Approximate values from a learned model for real and hypothetical materials:

Task: estimate the ML-PBEsol result for the Al3Se(10-11) surface in No. 166.
Answer: work function φ 4.19 eV

Task: estimate the ML-r²SCAN result for the InRu4Hf5(101) surface in No. 123.
Answer: work function φ 3.85 eV

Q: What does ML-r²SCAN give for the ZnMoY2(111) surface in No. 225?
A: The work function φ is 3.08 eV.

Task: estimate the ML-r²SCAN result for the NbHfSi(103) surface in No. 139.
Answer: work function φ 4.17 eV

Task: estimate the ML-r²SCAN result for the Zn2Ag9Ba3(011) surface in No. 71.
Answer: work function φ 2.92 eV

Q: What does ML-r²SCAN give for the PtLa2Ba(02-21) surface in No. 160?
A: The work function φ is 2.51 eV.

Q: What does ML-r²SCAN give for the Rh5Ag6(010) surface in No. 58?
A: The work function φ is 4.38 eV.

Q: What does ML-r²SCAN give for the (113) surface of TiPd2Cu in P4/mmm?
A: The work function φ is 4.45 eV.

Task: estimate the ML-r²SCAN+D4 result for the Tl2Hf4C3(001) surface in No. 12.
Answer: work function φ 4.25 eV

Q: What does ML-r²SCAN+rVV10 give for the (21-30) surface of Nb2InAl3 in P63/mmc?
A: The work function φ is 4.22 eV.

Task: estimate the ML-r²SCAN result for the Pd4SrBa(01-12) surface in No. 164.
Answer: work function φ 2.98 eV

Q: What does ML-r²SCAN give for the Ni2Mg4Y(110) surface in No. 136?
A: The work function φ is 3.53 eV.

Task: estimate the ML-r²SCAN result for the La2AsO2(103) surface in No. 139.
Answer: work function φ 3.13 eV

Q: What does ML-r²SCAN give for the La4NS3(010) surface in No. 65?
A: The work function φ is 1.89 eV.

Task: estimate the ML-r²SCAN result for the AlLi2(111) surface in No. 227.
Answer: work function φ 2.94 eV

Task: estimate the ML-r²SCAN result for the Ir3RhSr2Si4(001) surface in No. 115.
Answer: work function φ 1.97 eV

Task: estimate the ML-r²SCAN result for the La2C2N(001) surface in No. 141.
Answer: work function φ 2.10 eV

Q: What does ML-r²SCAN give for the Ru2LaSi2(10-11) surface in No. 164?
A: The work function φ is 3.84 eV.

Q: What does ML-r²SCAN+rVV10 give for the (100) surface of Bi2O2(LaO3) in Cmc21?
A: The work function φ is 4.82 eV.

Task: estimate the ML-r²SCAN result for the PtYGe(101) surface in No. 62.
Answer: work function φ 3.15 eV

Task: estimate the ML-r²SCAN result for the (11-2) surface of CaSiPt2P2 in P-3m1.
Answer: work function φ 4.24 eV

Task: estimate the ML-r²SCAN result for the Rh2BaGe2(100) surface in No. 129.
Answer: work function φ 3.37 eV

Task: estimate the ML-r²SCAN result for the (112) surface of Mg5Tl2Au in I4/mcm.
Answer: work function φ 3.69 eV

Task: estimate the ML-r²SCAN+rVV10 result for the Ga6VSr6(001) surface in No. 139.
Answer: work function φ 2.97 eV